Properties predicted by machine learning for materials that may not exist:

Li2AlO3 [C2/m] by ML-r2SCAN+U -> ΔE_f -2.49 eV per atom
Ba3LaAu4 intermetallic [Imma] by ML-r2SCAN -> predicted band gap 0.00 eV
Rb4BiSi3 (rubidium bismuth silicide) [P-43n] by ML-HSE06 -> predicted band gap 1.02 eV
AlAs0.0625P0.375Sb0.5625/InAlAs (In content 93.75%) on a (001) InP substrate by ML-HSE06+SOC (remark: this method failed a lab check) -> valence band offset E_v(AlAs0.0625P0.375Sb0.5625) − E_v(In0.9375Al0.0625As) -0.13 eV